Machine-learning estimates for materials that may not exist

formula  symmetry  method  result
AlCr₇O₁₂  P3  ML-r2SCAN+U and HSE06  ε_∞ 4.86
Na2In2GeTe6  Cc  ML-r2SCAN meta-GGA  ε_∞ 6.95
BaLa₂Se₄  Pnma  ML-r2SCAN and r2SCAN+rVV10  ε_∞ 6.20
Sr₂TbBiO₆  Pn3̄  ML-r2SCAN meta-GGA  r2SCAN-calculated ε_inf 4.15
Ca₃O₂Cl₂  P2₁/c  ML-r2SCAN meta-GGA  ε_∞ 3.12
Sr₄Si₂O₇(OH)₂·H₂O  Imm2  ML-r2SCAN meta-GGA  ε_∞ 2.75
CuGaGe2P4  I-42m  ML-r2SCAN meta-GGA  r2SCAN-calculated ε_inf 13.5
Sr₂WMoO₈  I4̄  ML-HSE06 hybrid DFT  ε_∞ 3.32
K2SnTe3  C2/m  ML-r2SCAN meta-GGA  ε_∞ 5.51
TlAuSiTe3  P2221  ML-r2SCAN meta-GGA  r2SCAN-calculated ε_inf 11.2
BaZnAsF  P4/nmm  ML-r2SCAN meta-GGA  r2SCAN-calculated ε_inf 7.12
RbSb₂S₄  P1̄  ML-HSE06, on the structure from r2SCAN+rVV10  high-frequency dielectric constant (HSE06) 6.91
YVO₄  P2₁/c  ML-r2SCAN meta-GGA  ε_∞ 4.14
AgCd₂InS₄  P2₁2₁2₁  ML-r2SCAN meta-GGA  ε_∞ 5.93
Zn2Si3O8  C2/m  ML-r2SCAN meta-GGA  ε_∞ 3.28
MgNi₂V₂O₈  P1  ML-HSE06 hybrid DFT  ε_∞ 4.10
SrReH₉  P6₃/mmc  ML-HSE06 hybrid DFT  ε_∞ 3.55
Ba3Nd10Be2Zn5O25  P-1  ML-r2SCAN meta-GGA  ε_∞ 4.42
MgPdF₆  R3̄  ML-HSE06 hybrid DFT  ε_∞ 2.65
LaCuZnAs₂  P3m1  ML-r2SCAN meta-GGA  ε_∞ 17.9
ordered BeSe₀.₈S₀.₂  R3m  ML-r2SCAN meta-GGA  r2SCAN-calculated ε_inf 5.45
SrMg₂O₃  Cmcm  ML-r2SCAN meta-GGA  r2SCAN-calculated ε_inf 3.17
Ra6HoSc(BO3)6  R-3  ML-r2SCAN meta-GGA  ε_∞ 3.32
Ba6Ce2Sn3B6O21  P21/m  ML-HSE06 hybrid DFT  ε_∞ 3.53
BaAgPrTe₂Se  Cmcm  ML-HSE06 hybrid DFT  ε_∞ 7.33
GaTa(PSe₄)₂(WSe₄)  Cc  ML-HSE06 hybrid DFT  ε_∞ 6.72
LiYF₄  Ia3̄d  ML-HSE06 hybrid DFT  ε_∞ 2.08
Ca₈Sn₁₅SiO₄₀  Cm  ML-r2SCAN meta-GGA  r2SCAN-calculated ε_inf 3.44
SrY₂F₈  C2/m  ML-HSE06 hybrid DFT  ε_∞ 2.34
LaAlO₄  P2₁/c  ML-r2SCAN+U and HSE06  ε_∞ 3.37
CuFeS₂  P6₃/mmc  ML-r2SCAN+U and HSE06  ε_∞ 10.9
K9SrZrRu3AuO10  P-1  ML-r2SCAN meta-GGA  ε_∞ 4.22